Estimates from a network trained on simulations for possibly hypothetical materials (not first-principles results).

tetragonal Mn₆Zn₂BiMo₃ in P4/nmm, No. 129; ML-r2SCAN+rVV10; predicted band gap 0.0 eV
cubic silicon nitride (Si₃N₄) in Fd3̄m, No. 227, Al incorporated on the Si sublattice; ML-DFT-HSE06 (remark: further charges may be stable); transition level above valence band (+1/0) 0.1 eV